Output of a DFT surrogate for possibly hypothetical materials

Within ML-r²SCAN+rVV10, tetragonal HfVPd14 [P4/mmm] is found to have a bulk modulus K of 195 GPa. Within ML-r²SCAN, the KBaHfTaO$_6$ (111) surface [F$\bar{4}$3m, #216] is found to have a surface energy per unit area of 1.64 J m-2. YBTeO$_6$ [P$\bar{1}$, #2] was studied in ML-r²SCAN, where its direction-averaged phonon thermal conductivity of the isotopically pure crystal at 300 K from the Boltzmann transport equation with r2SCAN equals 8.4 W m-1 K-1. Within ML-HSE06 + spin-orbit coupling, an AlP$_{0.4375}$As$_{0.5625}$/In$_{0.125}$Al$_{0.5}$Ga$_{0.375}$As heterostructure, strained to InP (110) (remark: this method failed a lab check) is found to have a CBM of In$_{0.125}$Al$_{0.5}$Ga$_{0.375}$As relative to AlAs$_{0.5625}$P$_{0.4375}$ of 0.02 eV. Within ML-r²SCAN, CuBeGe$_2$N$_4$ [I$\bar{4}$, #82] (remark: without LO-TO splitting) is found to have an ω$_{max}$(Γ) of 799 cm^-1. Within ML-r²SCANh, Ag$_3$InHfO$_5$ [Cm, #8] (remark: without LO-TO splitting) is found to have an ω$_{max}$(Γ) of 684 cm^-1. a β-Al$_{0.5}$In$_{0.25}$Ga$_{1.25}$O$_3$/β-In$_{0.25}$Al$_{0.75}$GaO$_3$ heterostructure, strained to β-Al$_{0.25}$Ga$_{1.75}$O$_3$ (001) was studied in an ML model of a dielectric-dependent hybrid + spin-orbit coupling (remark: this method failed a lab check), where its CBM of β-Al$_{0.75}$In$_{0.25}$GaO$_3$ relative to β-Al$_{0.5}$In$_{0.25}$Ga$_{1.25}$O$_3$ equals 0.25 eV. Within ML-r²SCAN with HSE06 band edges, PtIn$_2$/Ga$_2$AsP(001) (remark: this method failed a lab check) is found to have an n-type Schottky barrier height of 1.26 eV. Pr$_5$Ta$_3$Te$_7$Se$_9$ [C2/m, #12] was studied in ML-r²SCAN+rVV10, where its Drude plasma energy ħΩ_p equals 1.96 eV. Within an ML model of a dielectric-dependent hybrid + spin-orbit coupling, a Pb$_{0.5}$Sr$_{0.5}$SnO$_3$/LaScO$_3$ heterostructure, strained to BaSn$_{0.25}$Ti$_{0.75}$O$_3$ (001) (remark: this method failed a lab check) is found to have a VBM of Sr$_{0.5}$Pb$_{0.5}$SnO$_3$ relative to LaScO$_3$ of 0.45 eV. Within ML-r²SCAN with HSE06 band edges, an As-for-S substitution in CuAlGeS$_4$ [I$\bar{4}$, #82] (remark: further charges may be stable) is found to have an acceptor ionization energy (0/-) of 1.59 eV. Within ML-r²SCAN+rVV10, the RuAl(110)–BaO-ended BaZrO$_3$(001) (cubic perovskite structure) interface (remark: this method failed a lab check) is found to have a reversible work per unit area to separate the interface into two free surfaces of 0.87 J m-2.